{"compound": "Tl in Cu at 750 K", "method": "ML-r2SCAN meta-GGA", "intergranular segregation free energy [eV]": -0.73}
{"compound": "tellurium in copper at 650 K", "method": "ML-r2SCAN meta-GGA", "intergranular segregation free energy [eV]": -0.94}
{"compound": "hafnium in palladium at 400 K", "method": "ML-r2SCAN meta-GGA", "intergranular segregation free energy [eV]": -0.06}
{"compound": "yttrium in aluminum at 550 K", "method": "ML-r2SCAN meta-GGA", "intergranular segregation free energy [eV]": -0.93}
{"compound": "hydrogen in aluminum at 550 K", "method": "ML-r2SCAN meta-GGA", "intergranular segregation free energy [eV]": -0.20}
{"compound": "Li in Cu at 400 K", "method": "ML-r2SCAN meta-GGA", "intergranular segregation free energy [eV]": -0.28}
{"compound": "silicon in cobalt at 650 K", "method": "ML-r2SCAN meta-GGA", "intergranular segregation free energy [eV]": -0.28}
{"compound": "gold in nickel at 550 K", "method": "ML-r2SCAN meta-GGA", "intergranular segregation free energy [eV]": -0.61}
{"compound": "strontium in platinum at 700 K", "method": "ML-r2SCAN meta-GGA", "intergranular segregation free energy [eV]": -1.48}
{"compound": "lithium in silver at 850 K", "method": "ML-r2SCAN meta-GGA", "intergranular segregation free energy [eV]": -0.08}
{"compound": "bromine in copper at 550 K", "method": "ML-r2SCAN meta-GGA", "intergranular segregation free energy [eV]": -1.14}
{"compound": "rhenium in copper at 500 K", "method": "ML-r2SCAN meta-GGA", "intergranular segregation free energy [eV]": -0.26}
{"compound": "manganese in platinum at 600 K", "method": "ML-r2SCAN meta-GGA", "intergranular segregation free energy [eV]": 0.09}
{"compound": "bromine in hexagonal close-packed cobalt at 550 K", "method": "ML-r2SCAN meta-GGA", "intergranular segregation free energy [eV]": -1.12}
{"compound": "Ta in Ru at 600 K", "method": "ML-r2SCAN meta-GGA", "intergranular segregation free energy [eV]": -0.26}
{"compound": "La in Al at 700 K", "method": "ML-r2SCAN meta-GGA", "intergranular segregation free energy [eV]": -1.80}
{"compound": "indium in gold at 600 K", "method": "ML-r2SCAN meta-GGA", "intergranular segregation free energy [eV]": -0.25}
{"compound": "cobalt in palladium at 850 K", "method": "ML-r2SCAN meta-GGA", "intergranular segregation free energy [eV]": -0.17}
{"compound": "rhenium in aluminum at 800 K", "method": "ML-r2SCAN meta-GGA", "intergranular segregation free energy [eV]": -0.29}
{"compound": "iodine in aluminum at 550 K", "method": "ML-r2SCAN meta-GGA", "intergranular segregation free energy [eV]": -1.79}
{"compound": "oxygen in rhodium at 850 K", "method": "ML-r2SCAN meta-GGA", "intergranular segregation free energy [eV]": -1.12}
{"compound": "manganese in copper at 700 K", "method": "ML-r2SCAN meta-GGA", "intergranular segregation free energy [eV]": -0.23}
{"compound": "manganese in nickel at 500 K", "method": "ML-r2SCAN meta-GGA", "intergranular segregation free energy [eV]": -0.22}
{"compound": "carbon in aluminum at 700 K", "method": "ML-r2SCAN meta-GGA", "intergranular segregation free energy [eV]": -0.46}